Crystal, Symmetry, System, Theory, Remark, Result
Ru₂ZrO₆, C2/c, "neutral oxygen vacancy (V(O)), μ_O at the O-rich limit", ML-r2SCAN, -, defect formation energy 3.36 eV
a-Mg₃₅B₄₉H₁₆ (2.141 g/cm3), -, -, ML-r2SCAN+rVV10, a learned potential made the glass, Young modulus 124 GPa